Surrogate-model predictions

| formula | space group | case | functional | remark | result |
|---|---|---|---|---|---|
| monoclinic HfO2 | - | Mn on Hf's site next to Ti on Hf's site | estimated HSE06 | shallow levels aren't counted | transition level above valence band (+1/0) 1.09 eV |
| monoclinic ZrO2 | P21/c | single Co interstitial and Cl at a site normally held by O on neighbouring sites | surrogate HSE06 | - | neutral binding energy 0.55 eV |
| SiC | F-43m | Co_Si–V_Si pair [+3], 3C | ML-predicted HSE06 | - | long-range migration barrier 5.64 eV |
| θ-Al2O3 | C2/m | Mg on Al's site next to Na on Al's site | estimated HSE06 | shallow levels aren't counted | ε(+1/0) − E_V 0.44 eV |
| alpha-quartz SiO2 | P3221 | substitutional C on the Si site directly beside a single N interstitial | estimated HSE06 | - | complex binding energy for total charge +1 1.87 eV |
| AlN | P63mc | Cl hopping via vacancies, wurtzite, on N's site, paired with a vacancy of N, charge +1 | estimated HSE06 | - | activation energy for migration 4.98 eV |
| diamond cubic Si | Fd-3m | nearest-neighbour pair of the O-on-Si substitution and Cu at an interstitial site | ML-predicted HSE06 | shallow levels aren't counted | transition level above valence band (0/-1) 0.92 eV |
| wurtzite GaN | P63mc | P at a site normally held by Ga and the Na_i defect on neighbouring sites | ML-estimated HSE06 | - | pair binding energy (P_Ga(+2) + Na_i(+1) → P_Ga–Na_i(+3)) -0.93 eV |